Machine-learning estimates, not calculations

1. wurtzite gallium nitride, silicon-rhenium pair (Si_Ga–Re_Ga): ML-predicted hybrid DFT (HSE06) association energy for E_F at the VBM (> 0 is attractive) -1.47 eV
2. sphalerite-type cadmium telluride, fluorine-chromium pair (F_i–Cr_i): surrogate hybrid DFT (HSE06) association energy for Cr_i (q = +2) + F_i (q = -1) ⇌ (Cr_i–F_i) (q = +1) (> 0 is attractive) 0.82 eV
3. beta-gallium oxide, chlorine-tin pair (Cl_i–Sn_Ga): surrogate hybrid DFT (HSE06) association energy for Sn_Ga (q = +1) + Cl_i (q = +1) ⇌ (Sn_Ga–Cl_i) (q = +2) (> 0 is attractive) -0.5 eV
4. o-hafnium oxide in Pca21, nickel-yttrium pair (Ni_i–Y_Hf): surrogate hybrid DFT (HSE06) association energy for Y_Hf (q = -1) + Ni_i (q = -2) ⇌ (Y_Hf–Ni_i) (q = -3) (> 0 is attractive) 0.06 eV